Estimates for ideal, clean interfaces

[estimated r²SCAN+rVV10] Fd-3m Bi2Sn2O7(110) grown on Ama2 Sr2GeSe4(010): work of separation = 0.86 J/m²
[estimated r²SCAN+rVV10] Fm-3m NbN(100) grown on P-3m1 ZrS2(0001) (remark: this method failed a lab check: work of separation): work of separation = 1.29 J/m²
[estimated r²SCAN+rVV10] P63/mmc Ti2AlN(0001) grown on Pnma Ni2Si(100): work of separation = 4.82 J/m²
[estimated r²SCAN+rVV10] P-6m2 WN(0001) grown on C2/c Al2Ge2O7(110) (remark: this method failed a lab check: work of separation): work of separation = 2.06 J/m²